Properties predicted by machine learning for materials that may not exist (not simulated directly)

Task: estimate the ML-r²SCAN, quasi-harmonic to first order result for tetragonal gallium cerium nitride GaCeN (P4/nmm, #129).
Answer: mean linear thermal expansion at 300 K by r2SCAN 12.3 10⁻⁶/K

Task: estimate the ML-r²SCAN, quasi-harmonic to first order result for monoclinic GdMnO2(OH) (P2_1/c, #14).
Answer: mean linear thermal expansion at 300 K by r2SCAN 9.9 10⁻⁶/K